Machine-learning estimates, not calculations

When R-3c IrF3(10-11) on P42/mmc PtS(101) is calculated with ML-r2SCAN+rVV10, the work of separation is 0.94 J/m².
When P-43m Cu3TaTe4(110) on F-43m BAs(110) is calculated with ML-r2SCAN+rVV10, the work of separation is 0.74 J/m².
When P-6m2 NbN(10-11) on Fddd Ag2SO4(001) is calculated with ML-r2SCAN+rVV10 (remark: this method failed a lab check: work of separation), the work of separation is 2.53 J/m².
When Pnma Pt2Ge3(001) grown on Pnma PdSi(011) is calculated with ML-r2SCAN+rVV10, the work of separation is 2.49 J/m².
When R-3m BaSiF6(11-20) on Fddd RuAl2(001) is calculated with ML-r2SCAN+rVV10, the work of separation is 0.46 J/m².
We ran ML-r2SCAN+rVV10 on P-3m1 Pr2O3(0001) on C2/c MgGeO3(11-1) and found that its work of separation is 1.42 J/m².
We ran ML-r2SCAN+rVV10 on P-3m1 Ni2In3(0001) grown on Pnnm Bi2O2S(110) (remark: this method failed a lab check: work of separation) and found that its work of separation is 0.65 J/m².
When I-42m V3S(100) grown on F-43m CdTe(110) is calculated with ML-r2SCAN+rVV10 (remark: this method failed a lab check: work of separation), the work of separation is 1.42 J/m².
We ran ML-r2SCAN+rVV10 on P63/mmc V2GaC(0001) on Pm-3m TmTl(111) and found that its work of separation is 2.97 J/m².
We ran ML-r2SCAN+rVV10 on Fm-3m Mg2Sn(110) on P3221 SiO2(10-11) and found that its work of separation is 2.21 J/m².
We ran ML-r2SCAN+rVV10 on Fm-3m Au(111) grown on I-42d CuBS2(103) (remark: this method failed a lab check: work of separation) and found that its work of separation is 0.9 J/m².
We ran ML-r2SCAN+rVV10 on Fm-3m KBr(110) on Pm-3m SrTiO3(110) and found that its work of separation is 0.62 J/m².